- ZrSrCl6 (space group P-31c): ML-r2SCAN+rVV10 hole mass 6.5 m_e
- Ag3CuHg2O2Se6Sn2 (space group P4/mmm): ML-HSE06 + SOC hole mass 0.62 m_e
- O52P3Ta9W8 (space group Cc): ML-r2SCAN+U hole mass 8.0 m_e
- Bi15InLa16O48 (space group R3): ML-r²SCAN hole mass 4.6 m_e
- AgS7SiSm3 (space group P6_3): ML-r²SCAN hole mass 1.42 m_e
- MgMoO4 (space group P2_1/c): ML-r²SCAN hole mass 5.8 m_e
- Al2As2SeZn (space group Cmc2_1): ML-r2SCAN+rVV10 hole mass 0.65 m_e
- B4CoO10Y2 (space group P2_1/c): ML-r²SCAN hole mass 21.1 m_e
- AgIn2AsTe2 (space group I-4m2): ML-r2SCAN+rVV10 hole mass 0.47 m_e
- C12H25NO5 (space group P1): ML-r²SCAN hole mass 10.6 m_e
- RbAgBaBr4 (space group P21/m): ML-r2SCAN+rVV10 hole mass 1.51 m_e
- AlF6I (space group C2/m): ML-r2SCAN+U hole mass 7.3 m_e
- BeDy16Mg7O32 (space group C2/m): ML-r2SCAN+U hole mass 5.2 m_e
- In3(AsO4)2·8H2O (space group C2/m): ML-r2SCAN+rVV10 hole mass 11.7 m_e
- Ti10H34C10IClO10 (space group P21): ML-r2SCAN+rVV10 hole mass 15.4 m_e
- Cl2CuLi (space group I-42d): ML-r2SCAN+rVV10 hole mass 5.6 m_e
- C6IrK3O6 (space group Pbcn): ML-r²SCAN hole mass 8.9 m_e
- F6GaLiPd (space group P-31c): ML-r²SCAN hole mass 19.3 m_e
- Ag4Ba4O16P3Ta (space group Pc): ML-r²SCAN hole mass 4.1 m_e
- HfH4N2S (space group Pnma): ML-r2SCAN+rVV10 hole mass 1.12 m_e
- Ba14Cu3HoO36W9 (space group Cc): ML-r²SCAN hole mass 5.0 m_e
- Cs2GeLi2O4 (space group P-1): ML-r²SCAN hole mass 7.1 m_e
- Cl2Pd (space group P2_1/c): ML-r2SCAN+rVV10 hole mass 2.34 m_e
- GaNdO4Sr (space group Pnma): ML-r²SCAN hole mass 3.20 m_e
- Cl6CrCsSr (space group P312): ML-r2SCAN+U+rVV10 hole mass 16.8 m_e
- Cl6CuHgK2 (space group P4/nmm): ML-r2SCAN+rVV10 hole mass 1.23 m_e
- Sc2O2(SO3) (space group P21/c): ML-r²SCAN hole mass 5.5 m_e
- Ag2Cl8MgSn2 (space group Pm): ML-r2SCAN+rVV10 hole mass 1.79 m_e
- Ca6MoWO10 (space group Pm): ML-r²SCAN hole mass 5.2 m_e
- Ca2La3N16Na7Tc4 (space group Pmn2_1): ML-r²SCAN hole mass 6.7 m_e
- NaO7P2RbZn (space group P2_1/c): ML-r²SCAN hole mass 12.2 m_e
- AmBaF10KSr (space group R-3): ML-r²SCAN hole mass 27.5 m_e